Estimates, from a fitted model

For each compound: ML-estimated band-gap energy [eV]; ML-estimated enthalpy of formation from the elements [eV/atom]; ML-estimated Debye temperature [K]; ML-estimated compression modulus [GPa]
Ag$_2$MnSnS$_{0.7}$Se$_{3.3}$ | 1.4, -0.44, 171, 44.8
ClPt0.01Mn0.99S2Sb | 1.9, -0.80, 232, 37.6
KNdAs$_2$PdO$_9$ | 2.2, -1.91, 332, 58
Lu$_2$Rb$_{1.77}$Cu$_{2.23}$Se$_5$ | 1.8, -1.39, 197, 38.2
NaLaP$_2$S$_6$ | 3.2, -1.17, 251, 34.5
In$_{0.94}$Al$_{0.06}$As | 0.55, -0.31, 247, 60
TeNb$_2$S$_6$ | 0.9, -0.81, 253, 42.9
NaCdP (space group F$\bar{4}$3m) | 1.1, -0.45, 295, 47.5